Surrogate-model predictions

ML-r2SCAN gives the -2 state of Sn on C moving with a neighbouring V_C in 4H-SiC a migration enthalpy of 4.54 eV.